Surrogate-model predictions for possibly hypothetical materials (not simulated directly):

ML-r2SCAN meta-GGA gives a neutral Zn vacancy in ZrZn2 (space group P63/mmc) (Zn-rich) a defect formation enthalpy ΔH_f of 2.03 eV.
ML-r2SCAN meta-GGA gives a neutral Se vacancy in ZrTi3Se (space group Pnma) (Se-rich) a defect formation enthalpy ΔH_f of 4.50 eV.
ML-r2SCAN+rVV10 predicts that a neutral missing Se atom in Mg₇Zn₂As₂Se₆ (space group P-3m1) (Se-rich conditions) has a defect formation enthalpy ΔH_f of 4.54 eV.
ML-r2SCAN meta-GGA gives a neutral missing Ta atom in Ta₄AlCr₃Au₈ (space group C2) (Ta-rich conditions) a defect formation enthalpy ΔH_f of 1.04 eV.
ML-r2SCAN meta-GGA gives a neutral missing Ra atom in Ra₆TaO₈ (space group Fm-3m) (Ra-rich conditions) a defect formation enthalpy ΔH_f of 0.69 eV.
ML-r2SCAN+rVV10 predicts that a neutral missing Ag atom in TlAg₂BTeS₃ (space group R-3c) (Ag-rich conditions) has a defect formation enthalpy ΔH_f of 0.46 eV.
ML-r2SCAN+rVV10 predicts that a neutral missing S atom in RbBa₂NpS₅ (space group Immm) (S-rich conditions) has a defect formation enthalpy ΔH_f of 1.62 eV.
ML-r2SCAN+rVV10 predicts that a neutral Ra vacancy in Ra5In4Te4S7 (space group Imm2) (Ra-rich) has a defect formation enthalpy ΔH_f of 6.78 eV.
ML-r2SCAN+U gives a neutral missing Ba atom in Ba₂MoWO₆ (space group Fm-3m) (Ba-rich conditions) a defect formation enthalpy ΔH_f of 4.15 eV.
ML-r2SCAN+rVV10 predicts that a neutral missing O atom in C₂H₅Li₂NO₆S (space group Pna2₁) (O-rich conditions) has a defect formation enthalpy ΔH_f of 2.96 eV.
ML-r2SCAN meta-GGA gives a neutral Si vacancy in ScAl3SiC4 (space group P3m1) (Si-rich) a defect formation enthalpy ΔH_f of 5.02 eV.
ML-r2SCAN meta-GGA gives a neutral missing Sc atom in SrSc₂Se₄ (space group Pnma) (Sc-rich conditions) a defect formation enthalpy ΔH_f of 7.52 eV.
ML-r2SCAN+rVV10 gives a neutral missing O atom in CsCo₃As₃O₁₅ (space group P1) (O-rich conditions) a defect formation enthalpy ΔH_f of 0.20 eV.
ML-r2SCAN meta-GGA gives a neutral missing Mg atom in Mg₂PdSi₃ (space group P6/mmm) (Mg-rich conditions) a defect formation enthalpy ΔH_f of 1.23 eV.
ML-r2SCAN meta-GGA predicts that a neutral Ge vacancy in GeSb2Pt3Pb3O13 (space group P-1) (Ge-rich) has a defect formation enthalpy ΔH_f of 5.97 eV.
ML-r2SCAN meta-GGA gives a neutral missing Si atom in Li₈ZnSiIr₂O₁₁ (space group P2₁) (Si-rich conditions) a defect formation enthalpy ΔH_f of 8.93 eV.
ML-r2SCAN meta-GGA gives a neutral missing Se atom in Na₂GeTeSe₆ (space group P-31c) (Se-rich conditions) a defect formation enthalpy ΔH_f of 0.71 eV.
ML-r2SCAN+U predicts that a neutral missing O atom in Mn₂Ti₃O₈ (space group C2/m) (O-rich conditions) has a defect formation enthalpy ΔH_f of 5.61 eV.
ML-r2SCAN meta-GGA gives a neutral missing W atom in WC₂ (space group P-1) (W-rich conditions) a defect formation enthalpy ΔH_f of 3.46 eV.
ML-r2SCAN meta-GGA predicts that a neutral missing F atom in KPO₂F₂ (space group Pnma) (F-rich conditions) has a defect formation enthalpy ΔH_f of 5.56 eV.
ML-r2SCAN meta-GGA predicts that a neutral missing Pd atom in CoPd₆Ba (space group P4/mmm) (Pd-rich conditions) has a defect formation enthalpy ΔH_f of 0.61 eV.
ML-r2SCAN meta-GGA predicts that a neutral missing Si atom in Sr₃Ti₂Cr₉Si₇ (space group P31m) (Si-rich conditions) has a defect formation enthalpy ΔH_f of 2.79 eV.
ML-r2SCAN+rVV10 gives a neutral missing Te atom in CuAlTeSe (space group I2₁2₁2₁) (Te-rich conditions) a defect formation enthalpy ΔH_f of 2.98 eV.
ML-r2SCAN meta-GGA predicts that a neutral Se vacancy in ZnSnSe3 (space group P2221) (Se-rich) has a defect formation enthalpy ΔH_f of 1.32 eV.
ML-r2SCAN meta-GGA predicts that a neutral S vacancy in Rh9W4S (space group P63/mmc) (S-rich) has a defect formation enthalpy ΔH_f of 1.91 eV.
ML-r2SCAN+rVV10 predicts that a neutral Se vacancy in HgCdSe2 (space group I-42d) (Se-rich) has a defect formation enthalpy ΔH_f of 1.85 eV.
ML-r2SCAN meta-GGA gives a neutral Hf vacancy in Hf2Zn (space group P63/mmc) (Hf-rich) a defect formation enthalpy ΔH_f of 2.14 eV.
ML-r2SCAN meta-GGA gives a neutral missing Cu atom in Pt₂CuIn (space group P4/mmm) (Cu-rich conditions) a defect formation enthalpy ΔH_f of 0.85 eV.
ML-r2SCAN+U predicts that a neutral missing O atom in AgFeO₂ (space group R-3m) (O-rich conditions) has a defect formation enthalpy ΔH_f of 3.64 eV.
ML-r2SCAN meta-GGA predicts that a neutral missing Pd atom in ScPd₃Ni₂ (space group P-4) (Pd-rich conditions) has a defect formation enthalpy ΔH_f of 1.48 eV.
ML-r2SCAN+U+rVV10 predicts that a neutral missing Se atom in CoMo₂W₃SeO₁₈ (space group R-3) (Se-rich conditions) has a defect formation enthalpy ΔH_f of 3.76 eV.
ML-r2SCAN+U gives a neutral O vacancy in ScBi11W4Te4O42 (space group P1) (O-rich) a defect formation enthalpy ΔH_f of 1.46 eV.